Machine-learning estimates, not calculations

According to ML-estimated HSE06, Li in an interstitial position adjacent to an O substitutional on N in β-silicon nitride has a binding energy (positive if they attract) (Fermi level at the valence band's top) of -0.89 eV.